## Ba2O6PuTh [I4/m, #87], Vac_Ba defect
ML-r²SCAN results
remark: further charges may be stable
E(−/0) - E_VBM: 0.55 eV

## Ru16S9O27 [C2/c], (11-1) surface
ML-r²SCAN results
workfunction: 5.06 eV

## Hg(SbF6)F [P21/c]
ML-r2SCAN+rVV10 results
hole effective mass m_h*: 5.8 mₑ

## GaSnTm [P-62m, #189]
ML-r²SCAN results
remark: 4f levels left out
predicted bandgap: 0.00 eV

## As2Se7Sr10 [P-1, #2]
ML-HSE06 results
high-frequency dielectric constant ε_∞: 5.25

## FeCuO(VO4) [P21/c], (010) surface
ML-r2SCAN+U results
specific surface energy: 0.73 J/m2

## Ag(111) on Li2O(110) (antifluorite structure)
ML-r2SCAN+rVV10 with HSE06 band edges results
Schottky barrier height for electrons: 3.91 eV

## 1L PdS2 supported on RuAl(110)
ML-r2SCAN+rVV10 with HSE06 band edges results
remark: this method failed a lab check
Schottky barrier height for electrons: 0.83 eV

## amorphous Ga0.48In0.41Sn0.11O1.555
ML-r2SCAN+rVV10 results
remark: a learned potential made the glass
elastic modulus (E): 115 GPa

## amorphous Mn0.8Ta0.2O2.1 gate dielectric on 1L WS2
ML-r2SCAN with hybrid band edges results
remark: a learned potential made the glass; this method failed a lab check
conduction band offset (CBO, barrier for electrons): -0.09 eV

## Cd2Cr3InS8 [R-3m, #166]
ML-r2SCAN and HSE06 results
high-frequency dielectric constant ε_∞: 7.02

## amorphous Al2O3-HfO2-Y2O3 (34.6 mol% Al2O3 and 15.8 mol% Y2O3, balance HfO2)
ML-r2SCAN+rVV10 results
remark: a learned potential made the glass
density ρ: 6.04 g cm⁻³

## Al2O5Sn [Cmcm, #63], Co_i defect
an ML model of the study of a defect (r2SCAN, against HSE06's band edges) results
remark: further charges may be stable
defect formation energy E_f (E_F at midgap, most favorable chemical potentials): 0.73 eV

## CaCrAuAs2 [P2/m]
ML-r²SCAN results
predicted bandgap: 0.00 eV

## orthorhombic ZrPtGe(001)/orthorhombic LaAsTe(001) stack
ML-r2SCAN+rVV10 with HSE06 band edges results
remark: this method failed a lab check
Schottky barrier height for electrons: 0.03 eV

## crystalline PdMoN2 gate electrode on amorphous HfO2, with 7 O/nm² at the interface
ML-r²SCAN results
remark: a learned potential made the glass; this method failed a lab check
Φ_m,eff: 5.51 eV